Machine-learning estimates, not calculations

compound; symmetry; system; functional; result
HfO2; Pca21, no. 29; S-W pair (S_O–W_Hf); estimated hybrid DFT (HSE06); pairing energy (energy released on pairing) for S_O⁰ + W_Hf⁻⁴ ⇌ (S_O-W_Hf)⁻⁴ 1.27 eV
α-quartz SiO2; P3221; interstitial H next to interstitial vanadium (V, which isn't a vacancy); ML-estimated hybrid DFT (HSE06); pairing energy (energy released on pairing) for neutral pair from neutral constituents 3.34 eV
GaN; -; C-Cu pair (C_Ga–Cu_i); estimated hybrid DFT (HSE06); pairing energy (energy released on pairing) for C_Ga⁺¹ + Cu_i⁻¹ ⇌ (C_Ga-Cu_i)⁰ 2.89 eV
monoclinic Ga2O3; -; Mg-Mn pair (Mg_Ga–Mn_Ga); ML-predicted hybrid DFT (HSE06); pairing energy (energy released on pairing) for Mg_Ga⁻¹ + Mn_Ga⁻¹ ⇌ (Mg_Ga-Mn_Ga)⁻² -0.47 eV
4H-SiC; P63mc, no. 186; Co-H pair (Co_i–H_i); ML-estimated hybrid DFT (HSE06); pairing energy (energy released on pairing) for p-type limit, E_F = E_v -0.47 eV
diamond cubic Si; Fd-3m; Nb on Si's site next to interstitial Na; ML-estimated hybrid DFT (HSE06); pairing energy (energy released on pairing) for Nb_Si⁺¹ + Na_i⁺¹ ⇌ (Nb_Si-Na_i)⁺² -0.16 eV